1. amorphous SiO2/HfO2 with an oxide layer of 50% Bi and 50% Nb: ML-DFT (r2SCAN) (remark: a learned potential made the glass; this method failed a lab check; the HfO2 is largely crystalline) threshold shift -0.432 V
2. amorphous SiO₂/HfO₂ with a mixed-oxide dipole layer (75% Ga, 25% Ca): ML-DFT (r2SCAN) (remark: a learned potential made the glass; this method failed a lab check; the HfO2 is largely crystalline) threshold shift -0.215 V
3. amorphous SiO2/HfO2 with an oxide layer of 50% Al and 50% Sm: ML-DFT (r2SCAN) (remark: a learned potential made the glass; this method failed a lab check; the HfO2 is largely crystalline) threshold shift -0.253 V
4. amorphous SiO₂/HfO₂ with a mixed-oxide dipole layer (75% Lu, 25% W): ML-DFT (r2SCAN) (remark: a learned potential made the glass; this method failed a lab check; the HfO2 is largely crystalline) threshold shift -0.121 V